All results below come from a machine-learned surrogate that estimates what the named method would give; none is a calculation or measurement. Some random noise has been added.

For the relaxed work of separation (cost per unit area of detaching the film, with the impurity on the more favourable face) for Sn(100) on VC(110) (rock salt structure) with an amount of H equivalent to 1 ML between them (remark: this method has passed no lab check, and failed one on pairs that react), the ML-predicted r2SCAN+rVV10 value is 0.7 J/m2.
The entry for Bi(0001)/calcium hexaboride-type LaB6(111) with N at an areal density of 3.4 nm^-2 between film and substrate (remark: not checked against measurements) records the ML-predicted r2SCAN film-substrate work of separation (including relaxation, with the impurity remaining on the surface where it is more stable) as 0.12 J/m2.
For a system consisting of the TiAl(101)-on-anti-rutile-type Ti2N(101) interface carrying 2.6 atoms of F per square nanometre (remark: not checked against measurements), the ML-predicted r2SCAN relaxed separation work is 1.90 J/m2.
Based on ML-predicted HSE06, the interstitial binding energy (relative to the existing neutral cluster and a distant neutral interstitial, positive if bound) for the complex formed when one Nb atom in an interstitial position joins the Al3V complex in Si is estimated at 2.3 eV.
Going by ML-predicted HSE06, the defect-pair binding energy (all species neutral, positive for attraction) for the 1NN complex of a single N atom replacing Si with a substitutional Cu atom in silicon should be 2.1 eV.
Estimated work of separation (relaxed separated slabs minus the joined interface, per unit area, with the impurity on its preferred side) for the Al3Sc(111)/TaN(001) (rock salt structure) interface with S impurities at 7.6e14 cm⁻² (remark: this method has passed no lab check, and failed one on pairs that react) (ML-predicted r2SCAN+rVV10): about 1.6 J/m².
Entry for an interface holding 3.6e14 Cl atoms per square centimetre between Bi(0001) and rhombohedral oxyfluoride-type YOF(0001) (remark: this method failed a lab check: a work of adhesion's change between two substrates): ML-predicted r2SCAN+rVV10 relaxed separation work (lower of the values for leaving the impurity on the film or on the substrate) = about 0.3 J/m².
If you need the relaxed work of separation for baddeleyite-type HfO2(-111) coated with Ru(0001), with 4.6 atoms of Cl per square nanometre at the boundary (remark: not checked against measurements), ML-predicted r2SCAN gives about 0.0 J/m².
The value we adopt for the ML-predicted r2SCAN interface segregation energy (referenced to the dopant inside the semiconductor, negative if the best interface site attracts it) of the S interstitial in the interfacial region of YZn3/Si(110) (remark: an idealized interface) is about -3.31 eV.
Checked the ML-predicted HSE06 neutral complex binding energy for the W_i defect with C substituting for Ge as its nearest neighbour in germanium and got 1.5 eV.
What does ML-predicted HSE06 give for the attachment energy (one extra neutral interstitial joining a neutral cluster, positive if bound) of Ge (Fd-3m) containing one Al atom in an interstitial position attached to the Se3V cluster? about 2.8 eV.
Modelling the 1NN complex of a single Sb atom replacing La with H at an interstitial site in hexagonal La2O3 with ML-predicted HSE06, one finds that the pair dissociation energy (energy needed to split the neutral pair into isolated neutral defects) is 1.2 eV.
For a pair of adjacent defects in rutile GeO2 comprising C at a site normally held by Ge and Sb at a site normally held by Ge, we find the ML-predicted HSE06 neutral-state binding energy to be about 1.4 eV.
Method: ML-predicted HSE06; property: pair binding strength (energy by which the neutral pair lies below its separate neutral constituents); structure: a defect pair in hexagonal La2O3 with a vacant O site next to Mg occupying one La site; value: 3.77 eV.
